Every entry in this file is a machine-learned estimate of what the listed functional would return, not a calculated or measured result. Some random noise has been added.

Here the association energy (energy released on pairing, with all species neutral) for the nearest-neighbour pair of Ta on the Si sublattice and the Cr interstitial in Si is given by surrogate HSE06 as 1.57 eV.
Checked the surrogate r2SCAN dopant segregation energy (positive if the dopant prefers the semiconductor interior to every interface site) for the B_Si substitutional defect in the interfacial region of Hf/Si(110) (remark: an idealized interface) and got -0.92 eV.
As for Pt substituting for Si in the first coordination shell of one Sc atom in an interstitial position in Si2N2O, the defect binding energy (pair and separate parts all uncharged, positive means bound) with surrogate HSE06 comes out at 7.0 eV.
The value we adopt for the surrogate r2SCAN interface segregation energy (referenced to the dopant inside the semiconductor, negative if the best interface site attracts it) of the Co_i defect located at the Ge(001)/Mo3Si boundary (remark: an idealized interface) is about -2.5 eV.
Density functional theory with surrogate HSE06 puts the defect-pair binding energy for the Br_Ge substitutional defect adjacent to one Na atom in an interstitial position in SiGe (remark: all defects neutral) at about 1.3 eV.
Property: defect-defect binding energy; system: diamond containing La on the C sublattice and an interstitial C atom as nearest neighbours (remark: all defects neutral); surrogate HSE06 value: 2.9 eV.
For a single S interstitial at the buried interface of ErSi (CrB type)-covered Si(110) (remark: an idealized interface), surrogate r2SCAN gives the interface segregation energy (lowest-energy interface site minus semiconductor bulk site) as -2.6 eV.
